Task: estimate the ML-r2SCAN result for Pb3CdZn2O12H6 in P2_1/c.
Answer: electronic dielectric permittivity ε_el (r2SCAN meta-GGA) 5.08

Task: estimate the ML-HSE06, on the structure from r2SCAN+U result for VIn2Br6 in R3.
Answer: ε_∞ 3.95

Q: What does ML-r2SCAN give for Ca3ZnGa4O10 in Pca21?
A: The ε_∞ is 3.34.

Task: estimate the ML-r2SCAN+U and HSE06 result for YTiS2O in Pnma.
Answer: ε_∞ 6.80

Task: estimate the ML-HSE06 result for Cd4SSe3 in P-43m.
Answer: ε_∞ 5.87

Task: estimate the ML-r2SCAN+U and HSE06 result for Mn3Pb2Ba2O10 in Cmce.
Answer: ε_∞ 5.74

Q: What does ML-r2SCAN give for MgCs2P2S6 in P2_1/c?
A: The electronic dielectric permittivity ε_el (r2SCAN meta-GGA) is 3.86.

Q: What does ML-r2SCAN give for W7Se6S8 in P-62c?
A: The ε_∞ is 10.8.

Q: What does ML-r2SCAN give for UBaCa2O6 in P2_1/c?
A: The ε_∞ is 3.82.

Q: What does ML-HSE06 give for Ba4AsNTe in Cmcm?
A: The ε_∞ is 6.92.

Task: estimate the ML-HSE06 result for Be2SbO6As in Pbca.
Answer: ε_∞ 3.33

Q: What does ML-HSE06 give for KSb5S8 in Pc?
A: The ε_∞ is 7.82.

Q: What does ML-r2SCAN give for Mo9GaCa2Na3Se14 in P-4?
A: The electronic dielectric permittivity ε_el (r2SCAN meta-GGA) is 10.2.

Task: estimate the ML-r2SCAN result for PdAg2F4 in C2/m.
Answer: ε_∞ 3.88

Task: estimate the ML-HSE06 result for V2FeAg2RbO8 in P-3.
Answer: ε_∞ 4.30

Q: What does ML-r2SCAN and r2SCAN+rVV10 give for Ag2CaGeSe4 in I-42m?
A: The ε_∞ is 6.90.

Q: What does ML-HSE06 give for CrTa7ScSr3O25 in P31m?
A: The ε_∞ is 4.05.

Q: What does ML-r2SCAN give for Ga2SrO4 in P6_3?
A: The ε_∞ is 3.16.

Q: What does ML-HSE06 give for Ga2VTaPO10 in Pnma?
A: The ε_∞ is 3.72.

Task: estimate the ML-HSE06 result for Au2PdK2S3 in C2/c.
Answer: ε_∞ 5.24

Task: estimate the ML-r2SCAN and r2SCAN+rVV10 result for C16H22N4NiO10S2 in P-1.
Answer: ε_∞ 3.00

Task: estimate the ML-r2SCAN result for KLiO in Pnma.
Answer: ε_∞ 2.83

Q: What does ML-HSE06 give for La2SiO4(CN2) in P-1?
A: The ε_∞ is 3.61.

Q: What does ML-r2SCAN+U and HSE06 give for melilite-type V2CoK2O7?
A: The ε_∞ is 2.96.

Task: estimate the ML-HSE06, on the structure from r2SCAN result for ZrSrSeS2 in Pnma.
Answer: ε_∞ (HSE06) 7.46

Q: What does ML-HSE06 give for BaLa2FeS5 in I4/mcm?
A: The ε_∞ is 7.32.

Q: What does ML-r2SCAN give for MgGaAlSiN4 in I-4?
A: The electronic dielectric permittivity ε_el (r2SCAN meta-GGA) is 4.51.

Task: estimate the ML-r2SCAN result for Sr2Ra4GeO8 in Immm.
Answer: ε_∞ 3.90

Task: estimate the ML-r2SCAN result for Cd5Si2Ge3As10 in P4_332.
Answer: electronic dielectric permittivity ε_el (r2SCAN meta-GGA) 13.3

Q: What does ML-r2SCANh give for HgGa18As18S in P1?
A: The ε_∞ is 10.7.

Q: What does ML-r2SCAN give for UAlInO6 in P-31c?
A: The ε_∞ is 4.62.

Q: What does ML-HSE06 give for RaBa2B6O12 in Pbca?
A: The ε_∞ is 2.65.